Within ML-DFT (r2SCAN), the (011) surface of Rh5Pb3 in Pbcm is found to have a work function of 4.27 eV. The (10-1) surface plane of Na4TeSb3 in P21 was studied in ML-DFT (r2SCAN), where its ionization potential equals 3.59 eV.